Neural-network predictions for known or invented materials

Compound & Symmetry & Functional & Result \\
\hline
YNiGa6 & P4/mmm & ML-r²SCAN & reflectivity at 550 nm 59 % \\
Sr2TaMnNi20P2 & Cm & ML-r²SCAN & absorption cross section per particle volume (C$_{abs}$/V) for a small sphere immersed in water, 400 to 700 nm 16 μm²/μm³ \\